Machine-learning estimates, not calculations

hexagonal TaB2 (10-12) grown on β-SiB3 (100) was studied in estimated r2SCAN+rVV10 (remark: this method failed a lab check: work of separation), where its work of separation equals 3.92 J/m².
Within estimated r2SCAN+rVV10, hexagonal Ti2InN (0001) grown on hexagonal NbSe2 (0001) is found to have a work of separation of 2.96 J/m².
tetragonal Ba2Nb5O9 (001) grown on rhombohedral NiCl2 (0001) was studied in estimated r2SCAN+rVV10 (remark: this method failed a lab check: work of separation), where its work of separation equals 0.76 J/m².
A15 W (110) grown on cubic Ca3SnO (110) was studied in estimated r2SCAN+rVV10 (remark: this method failed a lab check: work of separation), where its work of separation equals 2.43 J/m².
cubic NbO (100) grown on tetragonal Sr4As2O (001) was studied in estimated r2SCAN+rVV10 (remark: this method failed a lab check: work of separation), where its work of separation equals 1.62 J/m².
P-31m Ta2N(0001) on Im-3m Mo(110) was studied in estimated r2SCAN+rVV10, where its work of separation equals 6.26 J/m².
Within estimated r2SCAN+rVV10, orthorhombic YAlO3 (100) grown on C-type Gd2O3 (110) is found to have a work of separation of 1.95 J/m².
tetragonal Ca2ZnN2 (110) grown on tetragonal Ba2TiSi2O8 (110) was studied in estimated r2SCAN+rVV10, where its work of separation equals 1.76 J/m².
Within estimated r2SCAN+rVV10, CsCl-type ErMg (111) grown on rhombohedral Al2O3 (01-12) (remark: this method failed a lab check: work of separation) is found to have a work of separation of 2 J/m².
Within estimated r2SCAN+rVV10, fcc Cu (111) grown on rhombohedral Ni3C (10-14) is found to have a work of separation of 3.54 J/m².
Within estimated r2SCAN+rVV10, P63/mmc Zr3Al3C5(0001) on I-42m Zr3GeO8(101) (remark: this method failed a lab check: work of separation) is found to have a work of separation of 2.55 J/m².
α-Th (111) grown on full-Heusler Co2FeAl (100) was studied in estimated r2SCAN+rVV10, where its work of separation equals 4.22 J/m².
P63/mmc Ti3AlC2(0001) on R-3 BiI3(01-12) was studied in estimated r2SCAN+rVV10 (remark: this method failed a lab check: work of separation), where its work of separation equals 2.46 J/m².
Within estimated r2SCAN+rVV10, tetragonal Pt3Ge (112) grown on orthorhombic ScGe2 (010) is found to have a work of separation of 3.35 J/m².
cubic SrPd2 (111) grown on orthorhombic PbO (100) was studied in estimated r2SCAN+rVV10 (remark: this method failed a lab check: work of separation), where its work of separation equals 0.88 J/m².
tetragonal Ba2CaWO6 (001) grown on rhombohedral CuAlO2 (01-12) was studied in estimated r2SCAN+rVV10, where its work of separation equals 1.58 J/m².
D03 Fe3Si (111) grown on zircon-type ZrSiO4 (100) was studied in estimated r2SCAN+rVV10 (remark: this method failed a lab check: work of separation), where its work of separation equals 1.46 J/m².
Within estimated r2SCAN+rVV10, cubic AgBr (111) grown on cubic ThO2 (111) is found to have a work of separation of 0.55 J/m².
Within estimated r2SCAN+rVV10, trigonal Ag2F (01-11) grown on tetragonal AlGaAs2 (100) [zincblende (110)] (remark: this method failed a lab check: work of separation) is found to have a work of separation of 1.47 J/m².
hexagonal TaSi2 (10-11) grown on α-Ta (111) was studied in estimated r2SCAN+rVV10, where its work of separation equals 5.06 J/m².
CaF2-type NiSi2 (111) grown on hexagonal GaN (0001)B was studied in estimated r2SCAN+rVV10 (remark: this method failed a lab check: work of separation), where its work of separation equals 2.76 J/m².
Within estimated r2SCAN+rVV10, Fd-3m YIr2(110) on R-3m SnSb2Te4(0001) (remark: this method failed a lab check: work of separation) is found to have a work of separation of 2.32 J/m².
cubic LaH2 (111) grown on rutile-type RuO2 (110) was studied in estimated r2SCAN+rVV10, where its work of separation equals 4.16 J/m².
Within estimated r2SCAN+rVV10, P4/mbm YB4(001) on P-3m1 Ta2C(10-10) is found to have a work of separation of 5.36 J/m².